ML estimates for materials that may not exist

Calculations on Sr3SnSe4 (I-43m) with ML-DFT (r2SCAN) yield a static dielectric constant κ of 28.

Calculations on hexagonal Ni₂Sc₃Hf₃Y₃P₂ (P6̄m2, #187) with ML-DFT (r2SCAN) yield an estimated Eg of 0.0 eV.

With ML-r²SCAN+rVV10, we obtain for the trigonal Zr₉Cu₅Tl₄S₁₈ (21̄1̄1) surface (P31m, #157) a specific surface energy of 0.7 J m-2.

Calculations on Mo₂N(101) covered by Cd(0001) with ML-r²SCAN+rVV10 (remark: this method failed a lab check) yield a W_sep of 1.8 J m-2.

Calculations on the NaTaO₃/CaHf₀.₂₅Ti₀.₇₅O₃ heterojunction, (001) orientation, at the in-plane lattice constant of SrTiO₃ with an ML model of a dielectric-dependent hybrid + SOC (remark: this method failed a lab check) yield a CBO (CaHf₀.₂₅Ti₀.₇₅O₃ relative to NaTaO₃) of -0.1 eV.

Calculations on orthorhombic Al₄PdIrBa₂ (Amm2, #38) with ML-DFT (r2SCAN) yield a r2SCAN plasma frequency of 3.6 eV.

Calculations on Mg2Cu on β-Ga2O3(100) with ML-DFT (r2SCAN) yield an interfacial energy γ of -3.5 J m-2.

Calculations on AlGaN₂(0001̄) covered by LaZn₄ with ML-DFT (r2SCAN) yield an interfacial energy γ of 1.0 J m-2.

Calculations on tetragonal Ag₄Si₅O₁₂ (I4̄, #82) with ML-DFT (r2SCAN) yield an incompressibility of 61 GPa.

Calculations on cubic V₈Ga₇ScBa₁₆O₄₈ (Fm3̄m, #225) with ML-hybrid DFT (HSE06) yield an estimated Eg of 3.4 eV.

With ML-DFT (r2SCAN), we obtain for Mg(Y) in cubic Y₂O₃ (Ia3̄, #206) (remark: further charges may be stable) a (0/-) defect level above the top of the valence band of 1.1 eV.

With ML-r²SCAN+U, we obtain for monoclinic MnF₄ (P2₁/m, #11) a shear modulus of elasticity of 18 GPa.

With ML-r²SCAN, quasi-harmonic to first order, we obtain for tetragonal Ru₅V₄Ta (P4/mmm, #123) a r²SCAN orientation-averaged coefficient of linear thermal expansion at 300 K of 7 ppm/K.

With ML-hybrid DFT (HSE06), we obtain for trigonal MgYKCl₆ (P3̄1c, #163) an estimated Eg of 6.7 eV.

Calculations on Fd3̄m Si(110) with a Fm3̄m YN(100) overlayer, fit 2 with ML-r²SCAN+rVV10 with HSE06 band edges yield a VBO (YN relative to Si) of -0.6 eV.

Calculations on the triclinic Pt₃Zr₄ (010) surface (P1̄, #2) with ML-DFT (r2SCAN) yield an electron work function of 3.8 eV.